Estimated by a model fitted to DFT

Crystal	Functional	W$_{sep}$ [J/m2]
film of Fm$\bar{3}$m Pd(111) on P$\bar{6}$m2 MoC(10$\bar{1}$0)	ML-r2SCAN+rVV10	4.57